Surrogate-model predictions

Compound	Method	Remark	Work of separation [J/m²]
orthorhombic PdSi (111)/hexagonal MoS2 (0001) interface	ML-r2SCAN+rVV10	this method failed a lab check: work of separation	0.77
P42/mnm RuO2(101) on Fm-3m Ca(100)	ML-r2SCAN+rVV10	-	3.79
hexagonal Ta2AlC (0001)/cubic Li2S (111) interface	ML-r2SCAN+rVV10	this method failed a lab check: work of separation	1.09
cubic antiperovskite Na3OCl (110)/yellow TlI (001) interface	ML-r2SCAN+rVV10	-	0.73